# Learned estimates of DFT results (not first-principles results)

ML-r²SCAN run on Sc3LuO6(21-34) surface (R-3, rhombohedral) finished: estimated gap at face = 3.42 eV
ML-r²SCAN run on Cu2Ge3O8(210) surface (P4332, cubic) finished: estimated gap at face = 0.65 eV
ML-r²SCAN run on Ba4CaO5(001) surface (I4/m, tetragonal) finished: estimated gap at face = 2.36 eV
ML-r²SCAN run on Ra3Ca3B4O12(111) surface (Amm2, orthorhombic) finished: estimated gap at face = 3.38 eV
ML-r²SCAN run on ScAl2In2Ag5Se10 (P212121), (010) surface finished: estimated gap at face = 0.98 eV
ML-r²SCAN run on calcium oxalate (CaC2O4) (P-1, triclinic), (012) slab finished: estimated gap at face = 3.20 eV
ML-r²SCAN run on MgHfS3(11-20) surface (R3c, rhombohedral) finished: estimated gap at face = 2.16 eV
ML-r²SCAN run on Ba3CaSb2O9 (P63/mmc), (11-21) surface finished: estimated gap at face = 2.79 eV
ML-r2SCAN+rVV10 run on Zn3TeS2(010) surface (Fdd2, orthorhombic) finished: estimated gap at face = 2.03 eV
ML-r²SCAN run on BaPdF4(001) surface (I4/mcm, tetragonal) finished: estimated gap at face = 1.67 eV
ML-r²SCAN run on Lu2Br5Cl(010) surface (Pnc2, orthorhombic) finished: estimated gap at face = 4.22 eV
ML-r2SCAN+U run on Gd2MnO5(100) surface (Pna21, orthorhombic) finished: estimated gap at face = 1.51 eV
ML-r²SCAN run on TlBe2(BO3)F2(0001) surface (R32, rhombohedral) finished: estimated gap at face = 4.77 eV
ML-r2SCAN+rVV10 run on P2Te3(101) surface (Pnma, orthorhombic) finished: estimated gap at face = 0.35 eV
ML-r2SCAN+rVV10 run on HgCdS2(100) surface (P-4m2, tetragonal) finished: estimated gap at face = 0.60 eV
ML-r2SCAN+rVV10 run on Ba3As4(100) surface (Fdd2, orthorhombic) finished: estimated gap at face = 0.34 eV
ML-r2SCAN+rVV10 run on Ba2NiHfSe5(010) surface (Cmc21, orthorhombic) finished: estimated gap at face = 0.03 eV
ML-r²SCAN run on Ca3As6O6F8 (P-3), (11-21) surface finished: estimated gap at face = 2.98 eV
ML-r²SCAN run on YBi2O4Br(001) surface (P4/mmm, tetragonal) finished: estimated gap at face = 1.78 eV
ML-r²SCAN run on Ba5Al6O14(101) surface (P21/c, monoclinic) finished: estimated gap at face = 3.42 eV
ML-r²SCAN run on rubidium dodecahydro-closo-dodecaborate (Rb2B12H12) (Fm-3, cubic), (331) slab finished: estimated gap at face = 5.64 eV
ML-r2SCAN+rVV10 run on AgBS2(001) surface (P-1, triclinic) finished: estimated gap at face = 1.74 eV
ML-r2SCAN+U run on Ba2CoTaO6(110) surface (Fm-3m, cubic) finished: estimated gap at face = 1.22 eV
ML-r²SCAN run on Ba2Sn (Pnma), (100) surface finished: estimated gap at face = 0.22 eV
ML-r²SCAN run on zinc phosphate (Zn3(PO4)2) (P21/c, monoclinic), (100) slab finished: estimated gap at face = 3.76 eV
ML-r2SCAN+rVV10 run on Ba2OF2(010) surface (C2/m, monoclinic) finished: estimated gap at face = 2.82 eV
ML-r2SCAN+rVV10 run on strontium bromide (SrBr2) (Fm-3m, cubic), (111) slab finished: estimated gap at face = 5.05 eV
ML-r²SCAN run on MnY2S4(100) surface (Fd-3m, cubic) finished: estimated gap at face = 1.67 eV
ML-r2SCAN+rVV10 run on strontium phosphide (Sr3P2) (Ia-3, cubic), (111) slab finished: estimated gap at face = 1.17 eV
ML-r2SCAN+rVV10 run on Sr3Al2P4 (Pnnm), (110) surface finished: estimated gap at face = 1.08 eV
ML-r2SCAN+rVV10 run on antifluorite sodium telluride(110) surface finished: estimated gap at face = 2.49 eV
ML-r2SCAN+rVV10 run on CsErMgO3(021) surface (Cmcm, orthorhombic) (remark: 4f levels left out) finished: estimated gap at face = 3.10 eV